## a-Mo72N15Zr13 (2.172 g/cm3)
ML-r²SCAN+rVV10 results
remark: a learned potential made the glass
Young modulus: 175 GPa

## a-Ga58H42 (1.891 g/cm3)
ML-r²SCAN+rVV10 results
remark: a learned potential made the glass
Young modulus: 66 GPa

## a-Al0.73In0.27O1.5
ML-r²SCAN+rVV10 results
remark: a learned potential made the glass
Young modulus: 141 GPa

## amorphous Ta64Mg16Hf10Zr10
ML-DFT-r2SCAN results
remark: a learned potential made the glass; the modulus is about 15% above a fully relaxed glass's
Young modulus: 101 GPa

## amorphous Ge61Mo39 oxynitride with 28% N
ML-r²SCAN+rVV10 results
remark: a learned potential made the glass
Young modulus: 77 GPa

## amorphous F92Zn8 oxide
ML-r²SCAN+rVV10 results
remark: a learned potential made the glass
Young modulus: 42.2 GPa

## amorphous Sb31Ge4S47Se18
ML-r²SCAN+rVV10 results
remark: a learned potential made the glass
Young modulus: 19.3 GPa

## amorphous Bi69Pb31 oxide
ML-r²SCAN+rVV10 results
remark: a learned potential made the glass
Young modulus: 31.7 GPa

## a-B0.51Si0.38H0.11 (1.946 g/cm3)
ML-r²SCAN+rVV10 results
remark: a learned potential made the glass
Young modulus: 108 GPa

## a-La0.38Bi0.37Hf0.25OxNy (N/(N+O) = 0.17)
ML-r²SCAN+rVV10 results
remark: a learned potential made the glass
Young modulus: 72 GPa

## amorphous Nb2O5-doped SrO (18.3 mol% Nb2O5)
ML-r²SCAN+rVV10 results
remark: a learned potential made the glass
Young modulus: 57 GPa

## a-SiO2-PbO-BaO (46 mol% PbO and 7 mol% BaO, balance SiO2)
ML-r²SCAN+rVV10 results
remark: a learned potential made the glass
Young modulus: 41.1 GPa

## a-Zn0.77W0.12Ga0.11O1.295
ML-r²SCAN+rVV10 results
remark: a learned potential made the glass
Young modulus: 82 GPa

## amorphous La2O3/Y2O3-doped ZrO2 (8.7 mol% La2O3 and 6.9 mol% Y2O3)
ML-r²SCAN+rVV10 results
remark: a learned potential made the glass
Young modulus: 125 GPa

## Cu76Fe10Zr14 amorphous alloy
ML-DFT-r2SCAN results
remark: a learned potential made the glass; the modulus is about 15% above a fully relaxed glass's
Young modulus: 94 GPa

## non-crystalline In2O3-SiO2-ZnO (27.4 mol% SiO2 and 11.3 mol% ZnO, balance In2O3)
ML-r²SCAN+rVV10 results
remark: a learned potential made the glass
Young modulus: 100 GPa